Compound	Method	Remark	ΔVt [V]
amorphous SiO2/HfO2 with an oxide layer of 50% In and 50% Sn, at 3.6×10¹⁴ cations/cm²	ML-r2SCAN	a learned potential made the glass; this method failed a lab check; the HfO2 is largely crystalline	-0.08
a-SiO2/bismuth oxide/a-HfO2 heterostructure with an interlayer cation sheet density of 10.9×10¹⁴ cm⁻²	ML-r2SCAN	a learned potential made the glass; this method failed a lab check; the HfO2 is largely crystalline	-0.72
amorphous SiO2/HfO2 with a mixed-oxide dipole layer (50% Dy, 50% W)	ML-r2SCAN	a learned potential made the glass; this method failed a lab check; the HfO2 is largely crystalline	-0.21
amorphous SiO2/HfO2 with a mixed-oxide dipole layer (75% Gd, 25% Ra)	ML-r2SCAN	a learned potential made the glass; this method failed a lab check; the HfO2 is largely crystalline	-0.67
amorphous SiO2/HfO2 with a mixed-oxide dipole layer (75% Ga, 25% In)	ML-r2SCAN	a learned potential made the glass; this method failed a lab check; the HfO2 is largely crystalline	0.05
amorphous SiO2/HfO2 with a mixed-oxide dipole layer (75% C, 25% Dy)	ML-r2SCAN	a learned potential made the glass; this method failed a lab check; the HfO2 is largely crystalline	-0.50
amorphous SiO2/HfO2 with a mixed-oxide dipole layer (75% Sc, 25% Tm)	ML-r2SCAN	a learned potential made the glass; this method failed a lab check; the HfO2 is largely crystalline	-0.15
amorphous SiO2/HfO2 with a mixed-oxide dipole layer (50% W, 50% Sc)	ML-r2SCAN	a learned potential made the glass; this method failed a lab check; the HfO2 is largely crystalline	-0.13
amorphous SiO2/HfO2 with a mixed-oxide dipole layer (75% Ce, 25% Nb)	ML-r2SCAN	a learned potential made the glass; this method failed a lab check; the HfO2 is largely crystalline	-0.47
amorphous SiO2/HfO2 with a mixed-oxide dipole layer (50% Ac, 50% Ti)	ML-r2SCAN	a learned potential made the glass; this method failed a lab check; the HfO2 is largely crystalline	-0.38
amorphous SiO2/HfO2 with an oxide layer of W, at 10.9×10¹⁴ cations/cm²	ML-r2SCAN	a learned potential made the glass; this method failed a lab check; the HfO2 is largely crystalline	-0.22
amorphous SiO2/HfO2 with a mixed-oxide dipole layer (75% Nd, 25% C)	ML-r2SCAN	a learned potential made the glass; this method failed a lab check; the HfO2 is largely crystalline	-0.53
amorphous SiO2/HfO2 with a mixed-oxide dipole layer (50% Lu, 50% Yb)	ML-r2SCAN	a learned potential made the glass; this method failed a lab check; the HfO2 is largely crystalline	-0.26
amorphous SiO2/HfO2 with a mixed-oxide dipole layer (75% Ti, 25% Rb)	ML-r2SCAN	a learned potential made the glass; this method failed a lab check; the HfO2 is largely crystalline	-0.69
amorphous SiO2/HfO2 with a mixed-oxide dipole layer (75% Zr, 25% Pr)	ML-r2SCAN	a learned potential made the glass; this method failed a lab check; the HfO2 is largely crystalline	-0.24
a-SiO2/a-HfO2 interface with Tb–Zr oxide interlayer (cation ratio 50:50, total cation dose 3.6×10¹⁴ cm⁻²)	ML-r2SCAN	a learned potential made the glass; this method failed a lab check; the HfO2 is largely crystalline	-0.25
amorphous SiO2/HfO2 with an oxide layer of 75% Li and 25% Pb	ML-r2SCAN	a learned potential made the glass; this method failed a lab check; the HfO2 is largely crystalline	-0.99
amorphous SiO2/HfO2 with a mixed-oxide dipole layer (75% Be, 25% Mo)	ML-r2SCAN	a learned potential made the glass; this method failed a lab check; the HfO2 is largely crystalline	0.08
a-SiO2/a-HfO2 interface with Ba–P oxide interlayer (cation ratio 50:50, total cation dose 3.6×10¹⁴ cm⁻²)	ML-r2SCAN	a learned potential made the glass; this method failed a lab check; the HfO2 is largely crystalline	-0.85
amorphous SiO2/HfO2 with an oxide layer of Na	ML-r2SCAN	a learned potential made the glass; this method failed a lab check; the HfO2 is largely crystalline	-1.63
amorphous SiO2/HfO2 with a mixed-oxide dipole layer (50% In, 50% Sm)	ML-r2SCAN	a learned potential made the glass; this method failed a lab check; the HfO2 is largely crystalline	-0.32
amorphous SiO2/HfO2 with an oxide layer of 75% W and 25% V	ML-r2SCAN	a learned potential made the glass; this method failed a lab check; the HfO2 is largely crystalline	-0.21
amorphous SiO2/HfO2 with an oxide layer of 50% Pm and 50% La, at 3.6×10¹⁴ cations/cm²	ML-r2SCAN	a learned potential made the glass; this method failed a lab check; the HfO2 is largely crystalline	-0.61
amorphous SiO2/HfO2 with a mixed-oxide dipole layer (75% Tl, 25% La)	ML-r2SCAN	a learned potential made the glass; this method failed a lab check; the HfO2 is largely crystalline	-1.06